Estimated by a model fitted to DFT

polar orthorhombic HfO2 in Pca21, As in place of one O atom next to a H_i interstitial
functional: surrogate HSE06
remark: shallow levels aren't counted
+4/+2 charge-state transition energy above the VBM: 1.86 eV